Estimates, from a fitted model

For each compound: ML-estimated atomic volume [Å³]; ML-estimated point of fusion [kelvins]; ML-estimated enthalpy of formation [eV/atom]; ML-estimated Young's modulus [GPa]
YbAs5 22 1019 -0.46 66
BrCuO$_5$Sm 14.7 1237 -1.5 77
RbHg2BO3F2 16.4 838 -1.8 37
ZnEr4S8 22 1691 -2.0 90
Cl$_6$HfHg$_3$O$_2$ 24 699 -1.4 25
InNaO$_8$Te$_2$ [P-1, No. 2] 12.3 1295 -1.4 130
La$_4$O$_{24}$SiTe$_8$ 15.4 1242 -2.1 69
Eu$_2$FO$_{10}$RbSn$_4$ [P2$_1$/c, No. 14] 14.4 1758 -2.4 140
Al$_4$Ba$_3$F$_{20}$K$_2$ [P2$_1$/c, No. 14] 13.8 1024 -3.9 64
H$_2$N$_4$O$_4$S$_4$Sn 15.4 457 -0.32 22
CCs$_3$FO$_3$ 22 954 -2.1 24
Gd$_9$O$_5$Sb$_5$ 23 2040 -2.3 90
Rb5NiSO2 30 1000 -1.2 27
Ag$_2$F$_2$O$_6$S$_2$Zr 14.2 793 -1.8 40
Cr$_2$Na$_4$O$_{10}$Si 13.4 971 -2.1 54
BaCdSe$_4$Si 29 1297 -1.2 42
Mn$_{0.7}$Sm$_{0.3}$S$_{1.33}$ 19.8 1518 -1.4 90
GdPd$_2$Te 20 1546 -1.0 74
RbC$_6$H$_6$ 11.5 489 -0.03 12
CrFH$_2$O$_2$ 9.1 997 -1.9 110
Nd3CoBi5 27 1357 -0.74 71
SeN3Cl5O4 [P212121] 21 281 -0.14 13
Ag15P4O16Cl3 14.9 1018 -1.2 35
RbAgSeO4 17.4 777 -1.1 26
N$_2$O$_{14}$Te$_3$ 14.1 673 -0.65 57
BO$_3$S$_3$Y$_3$ 16.7 1773 -2.9 110
AgCrF$_6$Zn 12.9 1060 -2.5 64
AgCoLa 21 1034 -0.13 56
Ho$_2$LiO$_6$Ru 11.3 1814 -2.7 170
CeEu$_2$ 44 1016 -0.07 23
LiFeH$_2$CO$_5$ 9.3 809 -1.6 80
Cu$_2$PbYb$_2$ 22 1096 -0.39 69